Learned estimates of DFT results for known or invented materials (not first-principles results)

* a-Se-S-W (32 at.% S and 21 at.% W, balance Se): ML-r2SCAN+rVV10 (remark: a learned potential made the glass) mass per unit volume 5.0 g/cm³
* amorphous Si81Na19 oxide: ML-r2SCAN+rVV10 (remark: a learned potential made the glass) mass per unit volume 2.3 g/cm³
* amorphous silicon magnesium lanthanum oxide (Mg/(Si+Mg+La) = 0.29, La/(Si+Mg+La) = 0.08): ML-r2SCAN+rVV10 (remark: a learned potential made the glass) mass per unit volume 3.0 g/cm³
* amorphous silicon potassium oxide (Si₀.₈₁K₀.₁₉O₁.₇₁₅): ML-r2SCAN+rVV10 (remark: a learned potential made the glass) mass per unit volume 2.2 g/cm³
* a-Sb-Te-Se (31 at.% Te and 22 at.% Se, balance Sb): ML-r2SCAN+rVV10 (remark: a learned potential made the glass) mass per unit volume 5.7 g/cm³
* a-Ge-Ba-Ti-S (36 at.% Ba, 13 at.% Ti and 7 at.% S, balance Ge): ML-r2SCAN+rVV10 (remark: a learned potential made the glass) mass per unit volume 4.8 g/cm³
* amorphous aluminum tantalum yttrium oxide (Ta/(Al+Ta+Y) = 0.15, Y/(Al+Ta+Y) = 0.13): ML-r2SCAN+rVV10 (remark: a learned potential made the glass) mass per unit volume 4.6 g/cm³
* amorphous Mo63Al17Hf14Si6 oxynitride with 13% N: ML-r2SCAN+rVV10 (remark: a learned potential made the glass) mass per unit volume 5.3 g/cm³
* amorphous magnesium tantalum indium oxide (Mg₀.₇₉Ta₀.₁₇In₀.₀₄O₁.₂₇₅): ML-r2SCAN+rVV10 (remark: a learned potential made the glass) mass per unit volume 4.7 g/cm³
* Co-Ta-C metallic glass (16 at.% Ta and 8 at.% C, balance Co): ML-r²SCAN (remark: a learned potential made the glass) mass per unit volume 10.8 g/cm³
* amorphous Ta80Y20 oxynitride with 77% N: ML-r2SCAN+rVV10 (remark: a learned potential made the glass) mass per unit volume 8.7 g/cm³
* amorphous tantalum titanium lead oxide (Ta₀.₈Ti₀.₁₃Pb₀.₀₇O₂.₃₃): ML-r2SCAN+rVV10 (remark: a learned potential made the glass) mass per unit volume 7.2 g/cm³
* amorphous titanium lanthanum boron oxide (La/(Ti+La+B) = 0.25, B/(Ti+La+B) = 0.23): ML-r2SCAN+rVV10 (remark: a learned potential made the glass) mass per unit volume 4.4 g/cm³
* amorphous Zn60La29Ga11 oxide: ML-r2SCAN+rVV10 (remark: a learned potential made the glass) mass per unit volume 5.8 g/cm³
* a-Se-Te-Zr (15 at.% Te and 14 at.% Zr, balance Se): ML-r2SCAN+rVV10 (remark: a learned potential made the glass) mass per unit volume 4.8 g/cm³
* amorphous Hf48Zr40Mg12 oxide: ML-r2SCAN+rVV10 (remark: a learned potential made the glass) mass per unit volume 7.3 g/cm³
* amorphous titanium silicon niobium oxide (Si/(Ti+Si+Nb) = 0.3, Nb/(Ti+Si+Nb) = 0.13): ML-r2SCAN+rVV10 (remark: a learned potential made the glass) mass per unit volume 3.4 g/cm³
* amorphous tungsten magnesium phosphorus indium oxide (Mg/(W+Mg+P+In) = 0.22, P/(W+Mg+P+In) = 0.22, In/(W+Mg+P+In) = 0.18): ML-r2SCAN+rVV10 (remark: a learned potential made the glass) mass per unit volume 5.0 g/cm³
* Fe-Al-Zr metallic glass (30 at.% Al and 9 at.% Zr, balance Fe): ML-r²SCAN (remark: a learned potential made the glass) mass per unit volume 6.1 g/cm³
* amorphous Sn66Zn25Si9 oxide: ML-r2SCAN+rVV10 (remark: a learned potential made the glass) mass per unit volume 6.0 g/cm³
* amorphous Si74La15Co11 oxynitride with 54% N: ML-r2SCAN+rVV10 (remark: a learned potential made the glass) mass per unit volume 3.7 g/cm³
* amorphous tin magnesium gallium oxide (Mg/(Sn+Mg+Ga) = 0.2, Ga/(Sn+Mg+Ga) = 0.08): ML-r2SCAN+rVV10 (remark: a learned potential made the glass) mass per unit volume 6.0 g/cm³
* amorphous Ba-doped ZnO (18 cation % Ba): ML-r2SCAN+rVV10 (remark: a learned potential made the glass) mass per unit volume 5.6 g/cm³
* amorphous In52Sn24Al14Si10 oxide: ML-r2SCAN+rVV10 (remark: a learned potential made the glass) mass per unit volume 5.9 g/cm³
* a-BSiON (32.3 at.% B, 10.2 at.% Si, 34.5 at.% O and 23 at.% N): ML-r2SCAN+rVV10 (remark: a learned potential made the glass) mass per unit volume 2.1 g/cm³
* Ni-Si-Ta metallic glass (20 at.% Si and 4 at.% Ta, balance Ni): ML-r²SCAN (remark: a learned potential made the glass) mass per unit volume 8.7 g/cm³
* a-SiAlON (24.9 at.% Si, 15.9 at.% Al, 30.2 at.% O and 29 at.% N): ML-r2SCAN+rVV10 (remark: a learned potential made the glass) mass per unit volume 2.9 g/cm³
* amorphous calcium gallium indium tungsten oxide (Ga/(Ca+Ga+In+W) = 0.2, In/(Ca+Ga+In+W) = 0.18, W/(Ca+Ga+In+W) = 0.09): ML-r2SCAN+rVV10 (remark: a learned potential made the glass) mass per unit volume 4.7 g/cm³
* a-HfLaON (23.6 at.% Hf, 15.1 at.% La, 44.1 at.% O and 17.2 at.% N): ML-r2SCAN+rVV10 (remark: a learned potential made the glass) mass per unit volume 8.2 g/cm³
* amorphous Si40Ba31B29 oxide: ML-r2SCAN+rVV10 (remark: a learned potential made the glass) mass per unit volume 3.6 g/cm³
* amorphous Zn62In27Ge11 oxide: ML-r2SCAN+rVV10 (remark: a learned potential made the glass) mass per unit volume 5.9 g/cm³
* amorphous Sb23Ge10Te45Fe22: ML-r2SCAN+rVV10 (remark: a learned potential made the glass) mass per unit volume 5.9 g/cm³